# Surrogate-model predictions for possibly hypothetical materials (not simulated directly)

Q: What does ML-r2SCAN+D3 give for amorphous Ge37Ta9Ga5Sb21S28 (remark: a learned potential made the glass)?
A: The energy of formation is -0.24 eV/atom.

Q: What does ML-r2SCAN meta-GGA give for amorphous Si55La24Cr16Al5 oxide (remark: a learned potential made the glass)?
A: The energy of formation is -2.97 eV/atom.

Q: What does ML-r2SCAN+D3 give for a-GeSiAsS (atomic ratio Ge:Si:As:S = 22:21:14:43) (remark: a learned potential made the glass)?
A: The energy of formation is -0.28 eV/atom.

Task: estimate the ML-r2SCAN meta-GGA result for amorphous Si72La28 oxide (remark: a learned potential made the glass).
Answer: energy of formation -3.14 eV/atom